Surrogate-model predictions

Within ML-r2SCAN, Cr_i [+3] in SiC (P63mc) (4H) is found to have a migration barrier of 3 eV.
Mn interstitial in the +4 charge state in HfSiO4 (I41/amd) (zircon-type) was studied in ML-predicted r2SCAN, where its hopping barrier for long-range diffusion equals 0.77 eV.
Within estimated HSE06, Mn_i with charge +2 in LaAlO3 (R-3c) (rhombohedral) is found to have a migration barrier of 1.55 eV.
The Sn_N-V_N pair in rock-salt TiN was studied in ML-predicted r2SCAN, where its energy barrier for diffusion (excluding formation) equals 3.93 eV.
S_Te–V_Te pair, q = 0 in zinc-blende ZnTe was studied in estimated HSE06, where its migration barrier equals 2.02 eV.
Vacancy-mediated Ni_Mg (V_Mg partner) in the 0 charge state in MgO (Fm-3m) (rock-salt) was studied in ML-r2SCAN, where its migration barrier equals 2.65 eV.
Within ML-r2SCAN, the interstitial Co atom [0] in rhombohedral LiTaO3 is found to have a migration enthalpy of 0.75 eV.
Substitutional Y on the Sc sublattice diffusing with a Sc vacancy carrying total charge -3 in bixbyite Sc2O3 was studied in ML-HSE06, where its migration barrier equals 2.84 eV.
Within ML-r2SCAN, the +5 state of interstitially diffusing Ta in GaAs (F-43m) (zinc-blende) is found to have a migration barrier of 2.28 eV.
Sc_Cd–V_Cd pair, q = -1 in zinc-blende CdTe was studied in ML-predicted r2SCAN, where its migration barrier equals 1.19 eV.
As_Si bound to a nearest-neighbour Si vacancy with charge -2 in silicon was studied in ML-predicted r2SCAN, where its long-range migration barrier equals 1.15 eV.
The Ni interstitial with charge +2 in GaSb (F-43m) (zinc-blende) was studied in ML-predicted r2SCAN, where its diffusion barrier equals 0.54 eV.